## amorphous Ca83B17 oxide
ML-r2SCAN+rVV10 results
remark: a learned potential made the glass
volumetric mass density: 2.87 g/cc

## amorphous La59Hf37Nb4 oxide
ML-r2SCAN+rVV10 results
remark: a learned potential made the glass
volumetric mass density: 7.26 g/cc

## amorphous Ge21Ta7Se72
ML-r2SCAN+rVV10 results
remark: a learned potential made the glass
volumetric mass density: 4.45 g/cc

## glassy SiPAlON (27 at.% Si, 5 at.% P, 4 at.% Al, 46.7 at.% O and 17.3 at.% N)
ML-r2SCAN+rVV10 results
remark: a learned potential made the glass
volumetric mass density: 2.56 g/cc

## amorphous Sb9As9Bi82
ML-r2SCAN+rVV10 results
remark: a learned potential made the glass
volumetric mass density: 7.42 g/cc

## amorphous Hf72La14Ti14 oxide
ML-r2SCAN+rVV10 results
remark: a learned potential made the glass
volumetric mass density: 8.28 g/cc

## glassy zirconium lanthanum titanium oxide (Zr0.37La0.32Ti0.31O1.84)
ML-r2SCAN+rVV10 results
remark: a learned potential made the glass
volumetric mass density: 5.35 g/cc

## amorphous Hf50Al30Zr20 oxide
ML-r2SCAN+rVV10 results
remark: a learned potential made the glass
volumetric mass density: 7.16 g/cc

## amorphous Ge14Sn10Se76
ML-r2SCAN+rVV10 results
remark: a learned potential made the glass
volumetric mass density: 4.42 g/cc

## glassy Se-Y (3 at.% Y, balance Se)
ML-r2SCAN+rVV10 results
remark: a learned potential made the glass
volumetric mass density: 4.24 g/cc

## glassy zirconium silicon hafnium tantalum oxide (Zr0.44Si0.25Hf0.19Ta0.12O2.06)
ML-r2SCAN+rVV10 results
remark: a learned potential made the glass
volumetric mass density: 5.71 g/cc

## amorphous Si49Sb34Ge9Zr8 oxide
ML-r2SCAN+rVV10 results
remark: a learned potential made the glass
volumetric mass density: 3.74 g/cc